Machine-learning estimates, not calculations

{"compound": "Pm-3n Mo3Ga(111) on Pbcn MgTe2O5(010)", "method": "surrogate r2SCAN+rVV10", "remark": "this method failed a lab check: work of separation", "separation work [J/m2]": 2.15}
{"compound": "fcc Au (111)/trigonal Ti3O (0001) stack", "method": "surrogate r2SCAN+rVV10", "separation work [J/m2]": 4.74}
{"compound": "Zn (0001)/FeB-structured TiSi (110)", "method": "surrogate r2SCAN+rVV10", "remark": "this method has passed no lab check, and failed one on pairs that react", "ideal work of separation (W_sep) [J/m2]": 1.85}
{"compound": "antifluorite Rh2P (100)/tetragonal Ca2ZnN2 (001) stack", "method": "surrogate r2SCAN+rVV10", "remark": "this method failed a lab check: work of separation", "separation work [J/m2]": 2.01}
{"compound": "orthorhombic Mo2C (010)/β-W (110) stack", "method": "surrogate r2SCAN+rVV10", "separation work [J/m2]": 5.57}
{"compound": "tetragonal Ti5Se4 (110)/orthorhombic AlInN2 (010) [wurtzite (10-10)] stack", "method": "surrogate r2SCAN+rVV10", "remark": "this method failed a lab check: work of separation", "separation work [J/m2]": 1.5}
{"compound": "tetragonal CuAl2 (101)/monoclinic HfS3 (001) stack", "method": "surrogate r2SCAN+rVV10", "remark": "this method failed a lab check: work of separation", "separation work [J/m2]": 0.77}
{"compound": "Pm-3m TmIn3(110) on C2/c Lu2SiO5(20-1)", "method": "surrogate r2SCAN+rVV10", "remark": "this method failed a lab check: work of separation", "separation work [J/m2]": 1.31}
{"compound": "hexagonal NiAs (10-10)/β-Mo2N (001) stack", "method": "surrogate r2SCAN+rVV10", "separation work [J/m2]": 2.21}
{"compound": "hexagonal Be (0001)/cubic GaP (111)A stack", "method": "surrogate r2SCAN+rVV10", "remark": "this method failed a lab check: work of separation", "separation work [J/m2]": 1.39}
{"compound": "cubic ScB12 (110)/cubic YB12 (110) stack", "method": "surrogate r2SCAN+rVV10", "separation work [J/m2]": 6.25}
{"compound": "TaN (11-20) [P-6m2]/cubic LiCl (100) stack", "method": "surrogate r2SCAN+rVV10", "remark": "this method failed a lab check: work of separation", "separation work [J/m2]": 0.7}